MoPO4·H2O [C2/c, monoclinic], (110) slab / ML-r2SCAN+rVV10 / surface energy 0.84 J/m2
Ga6AuAl2 [P-62m], (0001) surface / ML-r²SCAN / surface energy 0.55 J/m2
HfInAgMo5S8O6 [P3m1, trigonal], (01-16) slab / ML-r²SCAN / surface energy 1.22 J/m2
NiPdO2 [Pmmm], (012) surface / ML-r²SCAN / surface energy 1.23 J/m2